Learned estimates of DFT results for materials that may not exist (not simulated directly)

With ML-r²SCAN, we obtain for the (010) surface of Ga2Cd3O (space group Pmmn) a work function of 4.00 eV.
Calculations on HfO₄Ti (space group Pc, monoclinic) with ML-r²SCAN yield a B0 of 201 GPa.
Calculations on CoN₆Ta₃ (space group C2/m, monoclinic) with ML-r2SCAN+rVV10 yield a ΔHf of -0.89 eV per atom.
With ML-r²SCAN, we obtain for As₄HfZn₂Zr (space group P2/m, monoclinic) a modulus of rigidity of 42.8 GPa.
With ML-r²SCAN, we obtain for As₃CsHf₂O₁₂ (space group Pmmn, orthorhombic) a ΔHf of -2.29 eV per atom.
Calculations on AlLa₃O₆ (space group R-3, rhombohedral) with ML-r²SCAN yield an effective mass of electrons of 2.25 m_0.
Calculations on a (11-26)-oriented surface of Co₈Li₃NiSb₅Sn₃Ti₈ (space group R3m, rhombohedral) with ML-r2SCAN+rVV10 yield a surface energy per unit area of 2.09 J/m².
Calculations on Mn4CrMoWF16 (space group R-3) with ML-r2SCAN+U yield a ΔHf of -2.83 eV per atom.
With ML-r²SCAN, we obtain for a (131)-oriented surface of CaSnTe₂ (space group Cmcm, orthorhombic) an ionization potential of 4.26 eV.
With ML-r2SCAN+rVV10, we obtain for the (10-1) surface of TlNiMnSe3 (space group P21/m) a surface energy per unit area of 0.31 J/m².
With ML-r2SCAN+rVV10, we obtain for Hf₂₄.₂W₅.₄In₂.₂O₆₈.₁ glass (remark: a learned potential made the glass) a density ρ of 8.48 g/cm3.
Calculations on a ScNi₂ contact on InP (100) with ML-r²SCAN yield a γ_int of -0.32 J/m².
Calculations on CuFeInO₄ (space group P2₁/m, monoclinic) with ML-r2SCAN+U yield a modulus of rigidity of 53 GPa.
Calculations on TaC (100)/single-layer arsenene with ML-r2SCAN+rVV10 with HSE06 band edges (remark: this method failed a lab check) yield an n-type Schottky barrier of 0.29 eV.
With ML-r²SCAN, we obtain for the (11-1) surface of TiW5C4 (space group C2/m) a work function of 4.05 eV.
With ML-HSE06, we obtain for Cl on Se's site in In2Ge5P2Se (space group P21212) (remark: further charges may be stable) an acceptor level (0/1-) above Ev of 0.79 eV.
With ML-HSE06 with spin–orbit coupling, we obtain for In0.1875Ga0.8125As/MgS on InP(001) (remark: this method failed a lab check) a conduction band step from In₀.₁₈₇₅Ga₀.₈₁₂₅As to MgS of 1.07 eV.
Calculations on the junction between LaGaO₃ and LaGa₀.₅Sc₀.₅O₃, coherently strained to (001)-oriented BaSn₀.₅Ge₀.₅O₃ with an ML model of a dielectric-dependent hybrid with spin–orbit coupling (remark: this method failed a lab check) yield a valence band step from LaGa₀.₅Sc₀.₅O₃ to LaGaO₃ of 0.01 eV.
With ML-r2SCAN+rVV10 with HSE06 band edges, we obtain for the full-Heusler Co₂MnSn (110)/pyrochlore La₂Sn₂O₇ (100) contact (remark: this method failed a lab check) an n-type Schottky barrier of 1.37 eV.
With ML-r2SCAN+U, we obtain for CrCsO₇V₂ (space group P2/c, monoclinic) a B0 of 68 GPa.
With ML-HSE06, we obtain for a N interstitial in AgGa₇N₈ (space group Cm, monoclinic) (remark: further charges may be stable) a donor level (1+/0) above Ev of 0.77 eV.
Calculations on Fm-3m Al(100) on Fm-3m HgF2(110) with ML-r2SCAN+rVV10 with HSE06 band edges (remark: this method failed a lab check) yield an n-type Schottky barrier of -0.35 eV.
With ML-r²SCAN, we obtain for Nb2AlC on GaAs(001) a γ_int of 0.47 J/m².
Calculations on Zn migration by the vacancy mechanism in Zn8Te7S (space group F-43m) (charge: 2, path: the easiest) with ML-r2SCAN on a learned potential's paths yield an E_mig of 1.14 eV.